Surrogate-model predictions

- bulk hexagonal BN, Sr at a site normally held by B in the first coordination shell of B substituting for N: surrogate HSE06 (remark: shallow levels aren't counted) location of ε(+2/+1) above the valence band edge 1 eV
- zinc-blende InP [F-43m], Be on In's site next to Ga on P's site: ML-estimated HSE06 (remark: shallow levels aren't counted) ε(+1/0) − E_V 0.46 eV
- alpha-Al2O3 [R-3c], Cu_i defect next to Re substituting for Al: surrogate HSE06 (remark: shallow levels aren't counted) location of ε(+1/0) above the valence band edge 5.83 eV
- wurtzite GaN, P_Ga substitution paired with a tin atom occupying a gallium site: ML-predicted HSE06 (remark: shallow levels aren't counted) transition level above valence band (+3/+1) 2.35 eV
- hexagonal La2O3, Ag at a site normally held by La immediately neighbouring one C atom in place of a host La atom: ML-estimated HSE06 (remark: shallow levels aren't counted) 0/-1 level, VBM-referenced 1.34 eV
- bulk 2H-WS2, Be on W's site next to Zr on W's site: estimated HSE06 (remark: shallow levels aren't counted) transition level above valence band (-2/-3) 1.32 eV
- α-quartz SiO2, nearest-neighbor pair of a Be_i interstitial and hafnium at a silicon site: ML-predicted HSE06 (remark: shallow levels aren't counted) thermodynamic charge transition level (+2/0) from the valence band 4.78 eV
- 3C-SiC [F-43m], F at a C site beside B at a C site: estimated HSE06 (remark: shallow levels aren't counted) transition level above valence band (+2/0) 1.34 eV
- quartz-type GeO2, Cu_Ge-Y_Ge complex: ML-predicted HSE06 (remark: shallow levels aren't counted) position of the -1/-2 level above the VBM 2.95 eV
- monoclinic HfO2, B replacing a Hf atom next to an extra, interstitial H atom: surrogate HSE06 (remark: shallow levels aren't counted) transition level above valence band (0/-2) 4.17 eV
- monoclinic ZrO2, complex of an extra Cr atom between lattice sites and an interstitial H atom at nearest-neighbour separation: ML-estimated HSE06 (remark: shallow levels aren't counted) ε(+1/0) − E_V 3.59 eV
- bulk 2H-MoS2, extra, interstitial copper atom beside iron replacing a molybdenum atom: ML-estimated HSE06 (remark: shallow levels aren't counted) transition level above valence band (+1/0) 1.18 eV
- cubic In2O3, 1NN complex of the Cu-on-In substitution with a single N atom replacing O: ML-HSE06 (remark: shallow levels aren't counted) (+3/+2) level measured from the valence band maximum 1.25 eV
- Hf0.5Zr0.5O2 in hafnia's polar orthorhombic form, with Hf and Zr in alternate (001) planes, lithium in place of one hafnium atom beside iron replacing a hafnium atom: surrogate HSE06 (remark: shallow levels aren't counted) transition level above valence band (+1/0) 0.75 eV
- InGaZnO4 [P2/m], Na on Ga's site next to a vacancy of In, an ordered alloy: ML-estimated HSE06 (remark: shallow levels aren't counted) transition level above valence band (-1/-2) 1.52 eV
- fluorite CaF2, Y in place of one Ca atom paired with a F vacancy: surrogate HSE06 (remark: shallow levels aren't counted) transition level above valence band (+1/0) 7.47 eV
- c-Si, interstitial Na atom immediately neighbouring Bi substituting for Si: ML-estimated HSE06 (remark: shallow levels aren't counted) E(+2/+1) − E_VBM 0.78 eV
- C [Fd-3m], vanadium (V, which isn't a vacancy) on C's site next to interstitial Na: surrogate HSE06 hybrid DFT (remark: shallow levels aren't counted) charge-state transition level (2+/+) referenced to the VBM 1.17 eV
- β-Ga2O3, Ni_Ga-V_Ga pair: surrogate HSE06 (remark: shallow levels aren't counted) ε(+1/0) referenced to the valence band edge 1.35 eV
- zinc-blende GaAs, sodium replacing a gallium atom paired with a V_Ga vacancy: ML-predicted HSE06 (remark: shallow levels aren't counted) -2/-3 thermodynamic level (from VBM) 0.92 eV
- zinc-blende GaP, first-neighbour pair formed by H at an interstitial site and the Se_P substitutional defect: surrogate HSE06 (remark: shallow levels aren't counted) position of the +2/0 level above the VBM 0.66 eV
- β-Si3N4, Na-on-Si substitution and one Si atom in place of a host N atom side by side: ML-HSE06 (remark: shallow levels aren't counted) +3/+2 ionization level above the VBM 0.98 eV
- cubic CeO2, nearest-neighbor pair of an O vacancy and a vacancy on the O site: ML-predicted HSE06 (remark: shallow levels aren't counted) ε(+2/+1) − E_V 2.82 eV
- anatase (TiO2), Ca atom occupying a Ti site next to F on the O site: ML-HSE06 (remark: shallow levels aren't counted) +2/+1 level relative to the VBM 0.65 eV